ML-DFT (r2SCAN) gives the (01-11) surface of KIn2VN4 (P3121) an E$_{surf}$ of 1.24 J/m2.
ML-DFT (r2SCAN) predicts that AgCaMn4W8 (F-43m) has an intraband plasma frequency of 2.43 eV.
ML-HSE06 on a learned potential's paths predicts that vacancy-mediated vanadium self-diffusion in orthorhombic VZrO$_3$ (Pnma) (ion charge: 3, path: the easiest) has a migration barrier of 2.04 eV.
ML-RPBE gives tetragonal AlMo$_2$W(113) surface (P4$_2$/mmc) a ΔE$_{ads}$(CO) at the RPBE level of -1.87 eV.
an ML model of a dielectric-dependent hybrid + SOC gives SrSn0.75Ti0.25O3/BiAl0.25Sc0.75O3, strained to BiAl0.75Lu0.25O3 (001) (remark: this method failed a lab check) a VBO (SrSn$_{0.75}$Ti$_{0.25}$O$_3$ − BiAl$_{0.25}$Sc$_{0.75}$O$_3$) of -1.50 eV.
ML-DFT (r2SCAN) predicts that a neutral Pt vacancy in Ca2PtSi3 (Fmmm) (Pt-rich) has a formation enthalpy of 2.90 eV.
ML-DFT (r2SCAN) predicts that orthorhombic V$_2$TiAs$_3$ (Pmc2$_1$) has an estimated energy gap of 0.00 eV.
an ML model of a dielectric-dependent hybrid + SOC gives the β-Al$_{0.25}$In$_{0.5}$Ga$_{1.25}$O$_3$–β-Al$_{1.25}$In$_{0.25}$Ga$_{0.5}$O$_3$ heterointerface, coherently strained to (001)-oriented β-Ga$_2$O$_3$ (remark: this method failed a lab check) a CBO (β-Al$_{1.25}$In$_{0.25}$Ga$_{0.5}$O$_3$ − β-Al$_{0.25}$In$_{0.5}$Ga$_{1.25}$O$_3$) of 0.85 eV.
ML-DFT (r2SCAN) gives monoclinic Cu$_4$MnSrTe$_2$S$_2$ (P2$_1$/m) a valence-band hole effective mass of 0.61 m0.
ML-r²SCAN+rVV10 with HSE06 band edges gives the BaF$_2$(111)/CuAu(101) interface an n-type SBH of 3.85 eV.
ML-r²SCAN+rVV10 gives tetragonal Rh$_2$Cu$_{49}$Al$_6$Ba$_6$(101) surface (I4mm) an E$_{surf}$ of 1.27 J/m2.
ML-hybrid DFT (HSE06) predicts that the (11-22) surface of RbKSc2S4 (P-6m2) (from the bulk band edges) has an IP of 4.95 eV.